# Approximate values from a learned model

Compound	Space group	Functional	Remark	Result
SrIn2P2(0001) on a MgH2(100) substrate	-	ML-r2SCAN+rVV10	this method failed a lab check	interface separation energy 1.01 J/m²
(SnO2)0.705(WO3)0.176(ZrO2)0.083(Al2O3)0.036 glass	-	ML-r2SCAN+rVV10	a learned potential made the glass	ρ 6.33 g/cm³
InAs(110) on a RuO2(110) substrate, fit 3	-	ML-r2SCAN+rVV10	this method failed a lab check	interface separation energy 1.33 J/m²
Ge2SiF8	#12	ML-r2SCAN+rVV10	-	enthalpy of formation -2.77 eV/atom